{"compound": "Se1 Te3 Zn4", "space_group": "P-43m", "method": "ML-HSE06+D3", "predicted band gap [eV]": 2.1}
{"compound": "As2 I2 Sn1 Zn2", "space_group": "P-1", "method": "ML-hybrid DFT (HSE06)", "predicted band gap [eV]": 1.5}
{"compound": "Ge6 In2 N1 P1", "space_group": "P31m", "method": "ML-DD-RSH-CAM with spin-orbit coupling", "predicted band gap [eV]": 0.4}
{"compound": "Hf7 O16 Zr1", "space_group": "I-4m2", "method": "an ML model of an optimally tuned hybrid with spin-orbit coupling", "predicted band gap [eV]": 6.8}
{"compound": "Na1 S2 Sc1", "space_group": "P2/m", "method": "ML-DD-r2SCANH", "predicted band gap [eV]": 3.2}
{"compound": "N1 Nb1 Ni1 O2", "space_group": "Pmc21", "method": "ML-hybrid DFT (HSE06)", "predicted band gap [eV]": 2.7}
{"compound": "Ni4 O12 Sb2 Zn3", "space_group": "C2/c", "method": "ML-hybrid DFT (HSE06)", "predicted band gap [eV]": 2.8}
{"compound": "Ta2ZnCuS8", "space_group": "P-31m", "method": "ML-hybrid DFT (HSE06)", "predicted band gap [eV]": 0.0}
{"compound": "C22H20Mo6O10Zn", "space_group": "P-1", "method": "ML-hybrid DFT (HSE06)", "predicted band gap [eV]": 2.9}
{"compound": "O9 Pt1 Sr1 W2", "space_group": "P21", "method": "ML-hybrid DFT (HSE06)", "predicted band gap [eV]": 2.7}
{"compound": "Na2YAsPt2", "space_group": "Pmn21", "method": "ML-DD-r2SCANH with spin-orbit coupling", "predicted band gap [eV]": 0.3}
{"compound": "As2 Cd1 Cs2 Rb2", "space_group": "R-3m", "method": "ML-hybrid DFT (HSE06)", "predicted band gap [eV]": 1.1}
{"compound": "Bi1 O6 Rh1 Sr3", "space_group": "R-3c", "method": "ML-hybrid DFT (HSE06)", "predicted band gap [eV]": 3.0}
{"compound": "B1 Be2 F2 Fr1 O3", "space_group": "R3m", "method": "ML-hybrid DFT (HSE06)", "predicted band gap [eV]": 7.7}
{"compound": "Bi2 Mg8 Te5", "space_group": "P3m1", "method": "an ML model of an optimally tuned hybrid with spin-orbit coupling", "predicted band gap [eV]": 1.4}
{"compound": "B1 F2 Fr1 Mg2 O3", "space_group": "R32", "method": "ML-hybrid DFT (HSE06)", "predicted band gap [eV]": 6.3}
{"compound": "Ca1 O4 Pd3", "space_group": "Pm-3n", "method": "ML-hybrid DFT (HSE06)", "predicted band gap [eV]": 0.0}
{"compound": "Hg1 In2 Mg1 P2 Se2", "space_group": "P21/m", "method": "ML-HSE06+D3", "predicted band gap [eV]": 1.4}
{"compound": "Br2 Pd2 Se1", "space_group": "I-4m2", "method": "ML-hybrid DFT (HSE06)", "predicted band gap [eV]": 1.5}
{"compound": "Ca1 Hg6 O24 Pb1 Ti8", "space_group": "R3", "method": "ML-DD-r2SCANH with spin-orbit coupling", "predicted band gap [eV]": 3.1}
{"compound": "O8 S1 Y6", "space_group": "Fm-3m", "method": "ML-hybrid DFT (HSE06)", "predicted band gap [eV]": 4.3}
{"compound": "LiY3Ga2", "space_group": "Ia-3", "method": "ML-hybrid DFT (HSE06)", "predicted band gap [eV]": 0.0}
{"compound": "Ac1 O6 Tl3", "space_group": "R3", "method": "ML-hybrid DFT (HSE06)", "predicted band gap [eV]": 1.1}
{"compound": "Li3Zr2Si3Mo8Rh3O40", "space_group": "Imma", "method": "ML-DD-r2SCANH with spin-orbit coupling", "predicted band gap [eV]": 3.5}